Estimated by a model fitted to DFT

Within estimated HSE06 hybrid DFT, a copper-for-carbon substitution neighboring a vanadium-for-silicon substitution in 4H-SiC (remark: shallow levels aren't counted) is found to have a (−2/−3) thermodynamic transition level above the valence band edge of 3.05 eV.

Within surrogate HSE06 hybrid DFT, a beryllium-for-gallium substitution neighboring the manganese interstitial in wurtzite GaN [P6₃mc] is found to have an Eb for EF = Ev + Eg/2 (positive = bound) of 2.06 eV.